Properties predicted by machine learning for possibly hypothetical materials:

With ML-r2SCAN meta-GGA, we obtain for intermetallic Zr5RhZn4 (space group P4/mmm, No. 123) a volume-normalized absorption cross section of a small nanosphere in water (400–700 nm) of 15 μm²/μm³.
With ML-r2SCAN meta-GGA, we obtain for ScCa2In (space group P4/mmm) a volume-normalized absorption cross section of a small nanosphere in water (400–700 nm) of 32 μm²/μm³.
With ML-r2SCAN meta-GGA, we obtain for the zirconium tantalum tungsten carbide ZrTa7WC4 (space group P4/nmm, No. 129) a volume-normalized absorption cross section of a small nanosphere in water (400–700 nm) of 13 μm²/μm³.
With ML-r2SCAN meta-GGA, we obtain for Sc2PdZn (space group Cmce) a volume-normalized absorption cross section of a small nanosphere in water (400–700 nm) of 25 μm²/μm³.
Calculations on intermetallic Zr3Nb2Al (space group P4/mmm, No. 123) with ML-r2SCAN meta-GGA yield a volume-normalized absorption cross section of a small nanosphere in water (400–700 nm) of 13 μm²/μm³.
Calculations on intermetallic ScIrGa2 (space group P21/m, No. 11) with ML-r2SCAN meta-GGA yield a volume-normalized absorption cross section of a small nanosphere in water (400–700 nm) of 16 μm²/μm³.
With ML-r2SCAN meta-GGA, we obtain for intermetallic Ag2In4Ga5 (space group Pmmm, No. 47) a volume-normalized absorption cross section of a small nanosphere in water (400–700 nm) of 5.4 μm²/μm³.
Calculations on Sc4PdSi5 (space group C2/m) with ML-r2SCAN meta-GGA yield a volume-normalized absorption cross section of a small nanosphere in water (400–700 nm) of 14 μm²/μm³.